Output of a DFT surrogate for known or invented materials (not simulated directly).

At the ML-r2SCAN+U level, RuPB4·H2B (C2/c) shows an average electron effective mass of 0.82 m_0.
According to ML-r2SCAN, monoclinic sodium hafnium fluoride Na5Hf2F13 (C2/m, #12) has an average electron effective mass of 0.68 m_0.
At the ML-r2SCAN+rVV10 level, CsAuI2Cl (I4/mmm) shows an average electron effective mass of 0.162 m_0.
At the ML-r2SCAN+rVV10 level, monoclinic CH5ClNO3PZn (P21/c, #14) shows an average electron effective mass of 0.68 m_0.
According to ML-HSE06 with spin-orbit coupling where it matters, over all directions, Tl2Ti2S7 (P21/c) has an average electron effective mass of 1.72 m_0.
According to ML-r2SCAN, TlCoTiS3 (P21/m) has an average electron effective mass of 1.69 m_0.
According to ML-r2SCAN, orthorhombic cerium tantalum niobium nitride Ce4Ta3NbN12 (Pnma, #62) has an average electron effective mass of 3.9 m_0.
According to ML-r2SCAN+rVV10, triclinic CsOsH2Br8 (P-1, #2) has an average electron effective mass of 6.3 m_0.
According to ML-r2SCAN+rVV10, orthorhombic Ba3AlSe4Cl (Pnma, #62) has an average electron effective mass of 0.81 m_0.
At the ML-r2SCAN+rVV10 level, C18H26MgN8O10S2 (P-1) shows an average electron effective mass of 8.4 m_0.
At the ML-r2SCAN level, triclinic MgAl2SiO6 (P-1, #2) shows an average electron effective mass of 0.43 m_0.
According to ML-r2SCAN+rVV10, triclinic N13H13FO4S (P-1, #2) has an average electron effective mass of 15.0 m_0.
According to ML-r2SCAN+U, Ba2CoO4 (Cmce) has an average electron effective mass of 6.3 m_0.
At the ML-r2SCAN level, La3LiSiS7 (P63) shows an average electron effective mass of 1.05 m_0.
According to ML-r2SCAN, trigonal lithium neptunium oxide Li2Np4O11 (P-3, #147) has an average electron effective mass of 7.1 m_0.
At the ML-r2SCAN+U level, Na5VCl8 (P1) shows an average electron effective mass of 30 m_0.